Throughout this document, values are a machine-learned model's estimates of what the named functional would produce, not calculations or measurements. Some random noise has been added.

Property: pairing energy (isolated neutral defects minus neutral pair, positive if bound); system: substitutional La on the Ge site and B on the Si sublattice on neighbouring sites in SiGe (F-43m); surrogate HSE06 value: 0.90 eV.
For the Lu5Si3/Si(001) heterointerface hosting In at a site normally held by Si (remark: an idealized interface), we find the surrogate r2SCAN energy of segregation (dopant at the optimal interface site minus dopant in the semiconductor) to be -1.81 eV.
According to surrogate r2SCAN+rVV10, the work of separation (relaxed, with the impurity staying on whichever surface gives the lower energy) for CuZn(110) in contact with FeSi-type CoSi(110) across an interface containing Cl at an areal density of 2.8 nm^-2 (remark: this method has passed no lab check, and failed one on pairs that react) equals 1.4 J/m2.
According to surrogate r2SCAN, the bulk-to-interface segregation energy for substitutional Se on the Si site at the junction of Ti3Sb and Si(001) (remark: an idealized interface) equals -2.7 eV.
The surrogate r2SCAN functional places the interface segregation energy for an extra H atom between lattice sites at the plane of contact between YGe and Si(001) (remark: an idealized interface) at -1.6 eV.
Here the defect-defect binding energy for interstitial Al adjacent to a single Zn interstitial in zinc-blende GaAs (remark: all defects neutral) is given by surrogate HSE06 as 0.6 eV.
In this work, the pair binding strength (energy by which the neutral pair lies below its separate neutral constituents) for a defect pair in SiGe with the Au interstitial next to the Ta_Si substitutional defect at the surrogate HSE06 level is about 3.1 eV.
The surrogate r2SCAN number for the segregation energy of an interstitial Mo atom at the Si(001) face beneath a layer of Y5Ge3 (remark: an idealized interface) is about -1.8 eV.
